The following values are all machine-learning estimates of the named functional's results, rather than calculations or measurements. Some random noise has been added.

[ML-estimated r²SCAN] The segregation energy (minimum dopant energy over interface sites minus its energy within the semiconductor) for the carbon interstitial at the plane of contact between Sn (white tin) and Si(110) (remark: an idealized interface) is about -2.2 eV.
According to ML-estimated r²SCAN, the work of separation after relaxation for the Sn(100)/rock salt-structured TaC(001) interface after the addition of titanium at 12.8 atoms per nm² (remark: not checked against measurements) equals 2.88 J m⁻².
Result for the Cu_Ge–Ni_Si center in zinc blende SiGe (alloy in an ordered configuration), ML-estimated HSE level, pair binding energy for neutral defects (positive = bound): 0.25 eV.
In this work, the pairing energy (neutral pair from neutral constituents, positive means attraction) for a Pd interstitial defect complexed with a Zr interstitial defect (Pd$_{i}$–Zr$_{i}$) in germanium (Ge) at the ML-estimated HSE level is 1.3 eV.
Checked the ML-estimated HSE E_bind (energy cost of separating the pair) for neutral defects for a complex of interstitial Ni and Ca replacing Mg (Niᵢ–Ca_{Mg}) in magnesium oxide and got 1.3 eV.
ML-estimated r²SCAN | boron at an interstitial site at the junction of Lu and Si(111) (remark: an idealized interface) | dopant segregation energy (positive if the dopant prefers the semiconductor interior to every interface site) | -4.6 eV
ML-estimated HSE predicts the binding energy (positive if they attract) (between neutral defects) for a Zr atom occupying a Ga lattice site adjacent to Hf in an interstitial position in zinc-blende gallium arsenide (F-43m) to be 1.4 eV.
Checked the ML-estimated r²SCAN dopant segregation energy (positive if the dopant prefers the semiconductor interior to every interface site) for one hafnium atom in an interstitial position at the Si(001) face beneath a layer of Hf2Ni (remark: an idealized interface) and got -3.1 eV.
Within the ML-estimated r2SCAN+rVV10 approximation, the relaxed separation work for an interface holding a sheet density of 4.1e14 fluorine atoms per cm² between Ir(111) and Al2O3(01-12) (corundum type) (remark: this method failed a lab check: a work of adhesion's change between two substrates) takes the value 1.3 J m⁻².
Here the complex binding energy (neutral defects, > 0 is attractive) for the V_{Si}–Znᵢ complex in zinc-blende SiGe (ordered alloy structure) is given by ML-estimated HSE as about 3.8 eV.
The ML-estimated HSE prediction for the binding energy (positive if they attract) (between neutral defects) of an Al-for-Si substitution paired with a P-for-O substitution in zircon-type ZrSiO4 is 1.4 eV.
The binding energy (positive if they attract) (between neutral defects) obtained with ML-estimated HSE for Pt on Ge's site next to interstitial S in zinc-blende SiGe (F-43m, an ordered alloy) is 0.55 eV.
The ML-estimated r²SCAN functional places the segregation energy (minimum dopant energy over interface sites minus its energy within the semiconductor) for interstitial boron located at the Ge(001)/LaGe boundary (remark: an idealized interface) at -3.1 eV.
Note that the ML-estimated r²SCAN interfacial segregation energy (energy at the preferred interface site, taking the semiconductor interior as zero) for the hydrogen interstitial at the plane of contact between Er (hcp) and Si(001) (remark: an idealized interface) is -2.4 eV.
The ML-estimated r2SCAN+rVV10 prediction for the relaxed work of adhesion of zircon-structured ZrSiO4(101) coated with Rh(001), with 7.6 atoms of carbon per square nanometre at the boundary (remark: this method failed a lab check: a work of adhesion's change between two substrates) is about 1.2 J m⁻².
ML-estimated r²SCAN predicts the work of separation (relaxed separated slabs minus the joined interface, per unit area, with the impurity on its preferred side) for a layer of Bi(0001) on a substrate of CuAl2-structured Ta2Si(101) with aluminum impurities at 3.3e14 cm⁻² sandwiched between them (remark: not checked against measurements) to be 0.9 J m⁻².
